Surrogate-model predictions

* cubic boron monoarsenide (F-43m), vacancy-Ni pair (VAs–NiB): surrogate HSE (remark: shallow levels aren't counted) transition level ε(0/−1) measured from the VBM 1.04 eV
* carbon (C) (Fd-3m), S_i migration, diamond-cubic, 2- charge state: surrogate HSE migration barrier 3.71 eV
* 2H-tungsten(IV) sulfide (P63/mmc), Ni-Sc pair (Ni_i–Sc_W): ML-estimated HSE (remark: shallow levels aren't counted) transition level ε(0/−1) measured from the VBM 0.14 eV
* 4H-carborundum, Ti-Ti pair (TiSi–TiSi): ML-estimated HSE binding energy for Ti_Si⁻¹ + Ti_Si⁰ → (Ti_Si–Ti_Si)⁻¹ (positive if bound) 0.28 eV